Estimated by a model fitted to DFT

Task: estimate the ML-predicted r²SCAN+rVV10 result for the cubic LaZn(110)/tetragonal MnPd(110) interface.
Answer: work of separation W_sep 2.66 J m-2

Task: estimate the ML-predicted r²SCAN+rVV10 result for Pnma YCuS2(100) on P63mc InN(11-20).
Answer: work of separation W_sep 1.05 J m-2

Q: What does ML-predicted r²SCAN+rVV10 give for the rhombohedral BaSiF6(11-20)/hexagonal PbI2(0001) interface?
A: The work of separation W_sep is 0.18 J m-2.

Task: estimate the ML-predicted r²SCAN+rVV10 result for the rhombohedral MoS2(0001)/tetragonal LaOF(101) interface.
Answer: work of separation W_sep 0.34 J m-2

Task: estimate the ML-predicted r²SCAN+rVV10 result for the cubic PdCu3(110)/cubic Tm2O3(110) interface (remark: this method failed a lab check: work of separation).
Answer: work of separation W_sep 1.86 J m-2

Q: What does ML-predicted r²SCAN+rVV10 give for the tetragonal HfH2(101)/orthorhombic InPO4(001) interface (remark: this method failed a lab check: work of separation)?
A: The work of separation W_sep is 2.1 J m-2.

Q: What does ML-predicted r²SCAN+rVV10 give for I4/mmm In(110) on C2/c GdNbO4(010) (remark: this method failed a lab check: work of separation)?
A: The work of separation W_sep is 0.38 J m-2.

Q: What does ML-predicted r²SCAN+rVV10 give for the L10 NbIr(110)/L21 Co2FeAl(100) interface?
A: The work of separation W_sep is 6.13 J m-2.